- Gd3InS6 in Pnnm, No. 58, (010) face: ML-DFT-r2SCAN VBM depth below vacuum 5.77 eV